Surrogate-model predictions

## Au(111) on YB6(111) (calcium hexaboride structure)
ML-estimated r2SCAN+rVV10 results
remark: this method has passed no lab check, and failed one on pairs that react
work of separation: 1.53 J/m2

## film of NaCl-type LiI (110) on tetragonal MnF2 (100)
ML-estimated r2SCAN+rVV10 results
work of separation: 0.48 J/m2

## film of defect chalcopyrite ZnIn2Te4 (100) on tetragonal K2UO4 (001)
ML-estimated r2SCAN+rVV10 results
work of separation: 0.24 J/m2

## film of tetragonal Mo2N (101) on rhombohedral RbYS2 (10-14)
ML-estimated r2SCAN+rVV10 results
remark: this method failed a lab check: work of separation
work of separation: 1.75 J/m2

## film of α-Ga (001) on body-centered cubic K (110)
ML-estimated r2SCAN+rVV10 results
work of separation: 1.09 J/m2

## NiAl(110) on CaZrO3(001) (orthorhombic perovskite structure)
ML-estimated r2SCAN+rVV10 results
remark: this method failed a lab check: a work of adhesion's change between two substrates
work of separation: 1.35 J/m2

## film of B2 NdZn (110) on B3 AlSb (110)
ML-estimated r2SCAN+rVV10 results
remark: this method failed a lab check: work of separation
work of separation: 1.68 J/m2

## film of cubic NiMnSb (110) on tetragonal CuAl2 (110)
ML-estimated r2SCAN+rVV10 results
work of separation: 2.19 J/m2

## film of monoclinic Pt3Si (10-1) on orthorhombic RuP2 (010)
ML-estimated r2SCAN+rVV10 results
remark: this method failed a lab check: work of separation
work of separation: 2.57 J/m2

## film of trigonal Co2AlSi2 (11-20) on hexagonal Nb4AlC3 (0001)
ML-estimated r2SCAN+rVV10 results
work of separation: 4.29 J/m2

## I41/a BaMoO4(001) on P-3m1 Pr2O3(0001)
ML-estimated r2SCAN+rVV10 results
work of separation: 0.95 J/m2

## YOF (0001) with a Pb (001) overlayer
ML-estimated r2SCAN+rVV10 results
remark: this method failed a lab check: a work of adhesion's change between two substrates
work of separation: 0.32 J/m2

## Zr-terminated SrZrO3 (010) with a Ru (0001) overlayer
ML-estimated r2SCAN+rVV10 results
remark: this method failed a lab check: a work of adhesion's change between two substrates
work of separation: 1.7 J/m2

## film of orthorhombic CaSO4 (001) on tetragonal Th2N2Te (101)
ML-estimated r2SCAN+rVV10 results
work of separation: 0.56 J/m2

## film of orthorhombic BiTi8O7 (010) on full-Heusler Co2FeAl (100)
ML-estimated r2SCAN+rVV10 results
work of separation: 3.29 J/m2

## film of hexagonal YGa2 (10-11) on orthorhombic Zr3AlN (001)
ML-estimated r2SCAN+rVV10 results
work of separation: 2.39 J/m2

## film of body-centered cubic Li (100) on orthorhombic Gd3GaO6 (110)
ML-estimated r2SCAN+rVV10 results
remark: this method failed a lab check: work of separation
work of separation: 1.24 J/m2

## P21/c Pt5Se4(001) on P21/c Pb2O3(100)
ML-estimated r2SCAN+rVV10 results
remark: this method failed a lab check: work of separation
work of separation: 0.65 J/m2

## Pm-3m NbRh3(100) on Pm-3m PrMg(100)
ML-estimated r2SCAN+rVV10 results
work of separation: 3.93 J/m2

## film of cubic Ca (110) on NaCl-type PaAs (100)
ML-estimated r2SCAN+rVV10 results
work of separation: 1.18 J/m2

## C2/c Cu6Sn5(001) on Pmc21 AlGaN2(110) [wurtzite (10-10)]
ML-estimated r2SCAN+rVV10 results
remark: this method failed a lab check: work of separation
work of separation: 1.52 J/m2

## I-42d AgGaTe2(103) on Fm-3m Cs2GeF6(111)
ML-estimated r2SCAN+rVV10 results
work of separation: 0.14 J/m2

## film of orthorhombic ZrTe5 (010) on monoclinic Ni3Sn4 (20-1)
ML-estimated r2SCAN+rVV10 results
work of separation: 0.85 J/m2

## film of orthorhombic Ni3B (010) on hexagonal Ti (0001)
ML-estimated r2SCAN+rVV10 results
work of separation: 5.81 J/m2